Machine-learning estimates, not calculations

formula	theory	remark	result
Al(001) on CaO(001) (rock salt structure)	ML-r2SCAN+rVV10	this method failed a lab check: a work of adhesion's change between two substrates	ideal work of separation (W_sep) 0.8 J m⁻²
chromium(111) deposited on KLaO2(0001)	ML-r2SCAN+rVV10	this method failed a lab check: work of separation	separation work 0.38 J m⁻²
PtSn(10-10) deposited on chromium aluminum carbide (10-10)	ML-r2SCAN+rVV10	-	separation work 1.65 J m⁻²
aluminum(110) deposited on nickel carbide (11-23)	ML-r2SCAN+rVV10	-	separation work 3.55 J m⁻²
Pnma NiGe(001) on I4/mmm Ba2ZrS4(001)	ML-r2SCAN+rVV10	this method failed a lab check: work of separation	separation work 0.83 J m⁻²
Ti-terminated Ti2GaC(0001) with an antimony(0001) overlayer	ML-r2SCAN+rVV10	this method has passed no lab check, and failed one on pairs that react	ideal work of separation (W_sep) 2.24 J m⁻²
Zr3GeO8(001) deposited on potassium hexachloroplatinate (111)	ML-r2SCAN+rVV10	-	separation work 0.33 J m⁻²
silver subfluoride (10-10) deposited on copper(100)	ML-r2SCAN+rVV10	-	separation work 2 J m⁻²
zinc diphosphide (001) deposited on potassium tetrafluoroaluminate (001)	ML-r2SCAN+rVV10	-	separation work 0.23 J m⁻²
Pm-3m LaZn(110) on P63/mmc Lu(0001)	ML-r2SCAN+rVV10	-	separation work 2.25 J m⁻²
molybdenum phosphide (10-11) deposited on TaRu(111)	ML-r2SCAN+rVV10	-	separation work 4.26 J m⁻²
P42/mnm TaO2(100) on Pnma Ca2SiO4(100)	ML-r2SCAN+rVV10	this method failed a lab check: work of separation	separation work 1.58 J m⁻²
I41md NbAs(001) on P4/nmm Bi2OS2(001)	ML-r2SCAN+rVV10	this method failed a lab check: work of separation	separation work 2.22 J m⁻²
TaNi3(001) deposited on gold(111)	ML-r2SCAN+rVV10	-	separation work 3.32 J m⁻²
Na2HgO2(110) deposited on La4O4Se3(110)	ML-r2SCAN+rVV10	-	separation work 0.9 J m⁻²
NbAu2(10-11) deposited on iridium(111)	ML-r2SCAN+rVV10	-	separation work 4.35 J m⁻²